Estimates, from a fitted model

For Bi2KTe2S2: ML-estimated indentation hardness ≈ 1.13 GPa